Machine-learning estimates for real and hypothetical materials:

With ML-r2SCAN meta-GGA, we obtain for YPd6C2 [P42/mnm] an imaginary relative permittivity (2nk) at 633 nm of 15.6.
Calculations on LiMnRh4Al6 [P-3m1] with ML-r2SCAN meta-GGA yield a magnitude of the spin polarisation P at the Fermi energy of 0.6 %.
With ML-r2SCAN meta-GGA, we obtain for Ni3MnGa3 [C2/m] a magnetisation μ_0M of 0.012 T.
With ML-r2SCAN meta-GGA, we obtain for ZrCu2Ag5 [Immm] an E_coh of 3.42 eV atom⁻¹.
With ML-r2SCAN meta-GGA, we obtain for Pt2AuSn8 [Immm] an interband part of Im ε(ω) at a photon energy of 5 eV of 5.54.
With ML-r2SCAN meta-GGA, we obtain for Ca2MgZnO4 [Pna21] (at 300 K) a median relaxation time τ of the heat carriers of 5.8 ps.
Calculations on C8H7NO3S [P21/m] with ML-r²SCAN+rVV10 yield an estimated SOC-corrected minimum direct gap of 3.74 eV.
Calculations on LiTlSn2I6 [R3] with ML-r²SCAN+rVV10 shifted to the HSE06 gap yield an absorption coefficient at 589 nm from direct transitions of 0.0 per μm.
Calculations on Ti4Ir5Mn [P4/mmm] with ML-r2SCAN meta-GGA yield an unscreened plasma energy of the conduction electrons of 4.31 eV.
Calculations on Cr2UO6 [P-31m] with ML-r2SCAN meta-GGA yield a magnetic ordering temperature in the mean-field approximation of 229 K.
Calculations on Sr2BaAlO4F [Fmmm] (at 300 K) with ML-r2SCAN meta-GGA yield a ρc_v of 2.31 MJ/(m³ K).
Calculations on NbMnSi4 [C2/m] with ML-r2SCAN meta-GGA yield a 650 nm reflectance of 45.5 %.